(101)-oriented orthorhombic KNaTa2O6 surface (space group Pnma)
functional: ML-DFT-r2SCAN
ionisation energy: 5.3 eV

(001)-oriented monoclinic Cr2SeSF2 surface (space group P21/m)
functional: ML-r2SCAN+rVV10
ionisation energy: 6.4 eV

(100)-oriented orthorhombic Sr2HfS4 surface (space group Pbam)
functional: ML-DFT-r2SCAN
ionisation energy: 5.3 eV

(30-1)-oriented monoclinic Cd2Zn2TeS3 surface (space group C2)
functional: ML-r2SCAN+rVV10
ionisation energy: 6.0 eV

(110)-oriented tetragonal Be2TiO4 surface (space group P4322)
functional: ML-r2SCAN+rVV10
ionisation energy: 7.2 eV

(1-10)-oriented triclinic Pb3TiO5 surface (space group P1)
functional: ML-DFT-r2SCAN
ionisation energy: 5.2 eV

RhNS (space group P213), (100) surface
functional: ML-DFT-r2SCAN
ionisation energy: 4.9 eV

(10-11)-oriented rhombohedral CaNb3O6 surface (space group R-3)
functional: ML-DFT-r2SCAN
ionisation energy: 3.8 eV